crystal  symmetry  system  functional  remark  result
Re (0001) deposited on shcherbinaite-type V₂O₅ (001)  -  -  ML-r2SCAN+rVV10 with HSE06 band edges  -  ΦBn 0.5 eV
orthorhombic HfO₂  C222₁  B at the Hf position (B_Hf), in the growth limit that most favours this defect  ML-r2SCAN with HSE06 band edges  further charges may be stable  formation energy for EF in the middle of the band gap 2.1 eV